orthorhombic Ga<sub>2</sub>GeO<sub>5</sub> in Cmcm, magnesium substitutional on gallium (Mg<sub>Ga</sub>) by ML-r²SCAN with HSE06 band edges (remark: further charges may be stable) → transition level above valence band (0/-1) 1.37 eV
Mg2C in Fm-3m, Ru on C's site by ML-HSE (remark: further charges may be stable) → transition level above valence band (0/-1) 1.35 eV
orthorhombic Cd<sub>2</sub>HgSe<sub>2</sub>S in Cmc2<sub>1</sub>, lithium substitutional on mercury (Li<sub>Hg</sub>) by ML-r²SCAN+rVV10 with HSE06 band edges (remark: further charges may be stable) → transition level above valence band (0/-1) 0.04 eV
monoclinic Ge<sub>2</sub>SiO<sub>6</sub> in C2/c, arsenic substitutional on silicon (As<sub>Si</sub>) by ML-r²SCAN with HSE06 band edges (remark: further charges may be stable) → transition level above valence band (0/-1) 3.95 eV